Rough figures, taken from calculations and perturbed at random

formula, symmetry, system, theory, remark, result
ordered Hf0.5Zr0.5O2, Pc, "Ga_Hf-W_Hf, ordered alloy structure", approximate HSE06, some electrons of Ga_Hf–W_Hf(-4) may be the host's own; some electrons of Ga_Hf–W_Hf(-7) may be the host's own; Ga_Hf–W_Hf(-7) may not be converged; the host may rearrange around Ga_Hf–W_Hf(-7); a level of Ga_Hf–W_Hf may be missing, transition level above valence band (-4/-7) 5.33 eV
4H-silicon carbide, -, Mg_Si-v_C, approximate HSE06, -, binding energy (positive if they attract) (Fermi level at the conduction band's bottom) 0.92 eV
AlAs (aluminum arsenide), F-43m, "interstitial Li (Li_i) diffusion, zinc-blende, 1+ charge state", approximate r2SCAN, -, migration barrier (in all three dimensions) 0.7 eV
BN (boron nitride), F-43m, "diffusion of the Mg_B-v_B complex, zinc-blende, 4- charge state", approximate r2SCAN, "The guest and the vacancy have formal charges of one sign, so they may repel, and be kept together only by the definition", migration barrier (in all three dimensions) 3.4 eV
bixbyite indium(III) oxide, -, Mg_In-Zr_In, approximate HSE06, -, binding energy (positive if they attract) (Mg_In(0) + Zr_In(+1) → Mg_In–Zr_In(+1)) -0.21 eV
cubic scandia, Ia-3, F_O-N_O, approximate HSE06, -, binding energy (positive if they attract) (F_O(0) + N_O(-1) → F_O–N_O(-1)) 0.01 eV
rocksalt magnesia, -, F_O-Na_Mg, approximate HSE06, -, binding energy (positive if they attract) (F_O(+1) + Na_Mg(-1) → F_O–Na_Mg(0)) 0.63 eV
alpha-quartz silicon dioxide, -, B_Si-C_O, approximate HSE06, -, binding energy (positive if they attract) (B_Si(-1) + C_O(+2) → B_Si–C_O(+1)) 5.64 eV
YOF (yttrium oxyfluoride), R-3m, "interstitial Mo (Mo_i) diffusion, rhombohedral, 2+ charge state", approximate r2SCAN, "In r2SCAN the search met a form with two or more host atoms on other elements' sites, 3.9 eV under the path's top; The program warned of excitonic_instability at the lowest form or on the highest hop, so an electronic state may not be the lowest", migration barrier (within the (0 0 1) plane) 4.89 eV
2H-tungsten diselenide, -, Mo_W-v_W, approximate HSE06, at or just beyond a band edge in HSE06, transition level above valence band (+1/0) -0.06 eV
m-hafnia, -, La_Hf-Sn_Hf, approximate HSE06, the host may rearrange around La_Hf(+2), binding energy (positive if they attract) (La_Hf(+2) + Sn_Hf(0) → La_Hf–Sn_Hf(+2)) 0.26 eV
Pt, Fm-3m, "Mo migration by the vacancy mechanism, fcc, on Pt's site, paired with a vacancy of Pt", approximate r2SCAN, -, migration barrier (in all three dimensions) 3.14 eV